Values estimated by a neural network for materials that may not exist.

[ML-r2SCAN] AuSr2Ge3 (I-4m2): formation energy from the elements = -0.7 eV per atom
[ML-r2SCAN] Rh2NiHf (I4/mmm): formation energy from the elements = -0.6 eV per atom
[ML-r2SCAN] Be3YSr2Ge3 (P-6): formation energy from the elements = -0.5 eV per atom
[ML-HSEsol] InCd3Mg5Se9 (P1): formation energy from the elements = -1.0 eV per atom
[ML-r2SCAN] CdZn2CaTe4 (I222): formation energy from the elements = -0.7 eV per atom
[ML-HSEsol] Zr2Cu3AgO6 (C2/m): formation energy from the elements = -2.0 eV per atom
[ML-r2SCAN+rVV10] TiO4Se (P2_1/c): formation energy from the elements = -2.1 eV per atom
[ML-r2SCAN+U] LiAc7Sr8O32 (P1): formation energy from the elements = -2.5 eV per atom
[ML-r2SCAN+rVV10] GeUS (C2/m): formation energy from the elements = -1.2 eV per atom
[ML-r2SCAN] TlCaVO4 (Cm): formation energy from the elements = -2.6 eV per atom
[ML-r2SCAN] Au10Sn4Y3Ca (Ima2): formation energy from the elements = -0.6 eV per atom
[ML-r2SCAN] Na3Np3ZnReF16 (P-1): formation energy from the elements = -3.4 eV per atom